Learned estimates of DFT results for real and hypothetical materials (not simulated directly).

Q: What does ML-r2SCAN give for DyIrSi (Pnma, No. 62)?
A: The heat of formation is -1.16 eV atom⁻¹.

Q: What does ML-r2SCAN give for Na2Li11Mg11 (I4_1/amd, No. 141)?
A: The heat of formation is -0.02 eV atom⁻¹.

Task: estimate the ML-r2SCAN result for Ba6Bi2Al12O27 (R3, No. 146).
Answer: heat of formation -3.09 eV atom⁻¹

Task: estimate the ML-r2SCAN+rVV10 result for Ca5Zr2Sc3Ga5 (C2, No. 5).
Answer: heat of formation -0.41 eV atom⁻¹

Q: What does ML-r2SCAN give for AgRhPtO4 (P2_1, No. 4)?
A: The heat of formation is -0.64 eV atom⁻¹.

Task: estimate the ML-r2SCAN+rVV10 result for La4Ga3O9(PO4) (R-3, No. 148).
Answer: heat of formation -3.07 eV atom⁻¹

Task: estimate the ML-r2SCAN result for Sr4Pd2Pt (R-3m, No. 166).
Answer: heat of formation -0.60 eV atom⁻¹

Task: estimate the ML-r2SCAN result for RbLiCd3O4 (Cm, No. 8).
Answer: heat of formation -1.37 eV atom⁻¹